Approximate values from a learned model for known or invented materials

an ML model of the study of a defect (r²SCAN+rVV10, against HSE06's band edges) run on Cs2PbBrCl3 in I4mm, interstitial Au atom (Au_i) (remark: further charges may be stable) finished: defect's formation energy in mid-gap, under the growth that favours it = 1.4 eV
ML-r²SCAN+rVV10 run on melt-quenched amorphous gallium zinc titanium oxide (Ga0.55Zn0.23Ti0.22O1.495) (remark: a learned potential made the glass) finished: Young's modulus = 104 GPa
ML-r2SCAN meta-GGA run on Ta3Si4(1 0 3) in I4/mmm finished: work function = 4.4 eV
ML-r²SCAN with HSE06 band edges run on ordered Hf0.875Zr0.125O2 in P1, substitutional Nb on the Hf site (Nb_Hf) (remark: further charges may be stable) finished: transition level above valence band (0/-1) = 4.2 eV
ML-r2SCAN meta-GGA run on CaMgSiO4 in Pnma finished: mean linear thermal expansion at 300 K = 9 ppm/K
ML-r²SCAN with hybrid band edges run on interface between a-Er0.5Mg0.5O0.91N0.23 and GaN (remark: a learned potential made the glass; this method failed a lab check; 4f levels left out) finished: electron barrier = 0.8 eV
ML-r²SCAN+rVV10 run on KLiPuS3 in P21/m finished: mean electron mass = 13 electron masses
ML-HSE06 + spin-orbit coupling run on In0.9375Al0.0625As0.75P0.25/In0.0625Al0.625Ga0.3125As0.6875Sb0.3125 on a (001) InAs substrate (remark: this method failed a lab check) finished: hole barrier from the first layer into the second = -0.2 eV
ML-r²SCAN+rVV10 run on amorphous Hf74N26 oxide (remark: a learned potential made the glass) finished: formation energy = -3.3 eV/atom
ML-r2SCAN meta-GGA run on In2TeSO6F2 in P1 (remark: without LO-TO splitting) finished: top optical phonon = 1090 cm⁻¹
ML-r2SCAN meta-GGA run on Ni impurity in Rh at T = 600 K finished: free energy of segregation to grain boundaries = -0.2 eV
ML-r²SCAN+rVV10 with HSE06 band edges run on TmAu(110) on a Sc2Se3(001) substrate (remark: this method failed a lab check; 4f levels left out) finished: electron barrier = 0.1 eV
ML-r²SCAN and r²SCAN+rVV10 run on RbKAs2P in Fmmm finished: electronic permittivity = 5.9
ML-HSE06 hybrid DFT run on Rb4GaI5 in C2/m finished: estimated band gap = 4.0 eV
an ML model of a dielectric-dependent hybrid + spin-orbit coupling run on β-(Al0.625Ga0.375)2O3/β-(Al0.75Ga0.25)2O3 on a (−201) β-Al1.5Ga0.5O3 substrate (remark: this method failed a lab check) finished: hole barrier from the first layer into the second = 0.1 eV
ML-r²SCAN+rVV10 and HSE06 run on MnC6H2O4N2·2H2O in P-1 finished: static permittivity = 5.0
ML-r2SCAN meta-GGA run on TlBaTaOsO6(2 1 1) in F-43m finished: surface energy = 1.1 J/m²
ML-r²SCAN+rVV10 run on YSc(CO3)2 in R-3 finished: estimated band gap = 4.4 eV
ML-r²SCAN with HSE06 band edges run on Rh2P/Si(100) interface, with Pt segregation (remark: this method failed a lab check) finished: electron barrier = 0.6 eV
ML-r2SCAN meta-GGA run on NaScBe6Ge5O18 in P63, at 300 K finished: isotopically pure lattice thermal conductivity = 6 W/(m K)
ML-vdW-DF-cx run on SrZr5InAg2S12 in I-42m finished: energy of formation = -1.4 eV per atom
ML-r²SCAN with hybrid band edges run on interface between a-Dy0.8Zn0.2O1.4 and 4H-SiC (remark: a learned potential made the glass; this method failed a lab check; 4f levels left out) finished: electron barrier = -0.5 eV
ML-HSE06 hybrid DFT run on LiTcP2O7 in P41212 finished: energy of formation = -2.1 eV per atom
ML-r²SCAN with HSE06 band edges run on SrCa(HfO3)2 in P321, interstitial O (remark: further charges may be stable) finished: transition level above valence band (0/-1) = 2.5 eV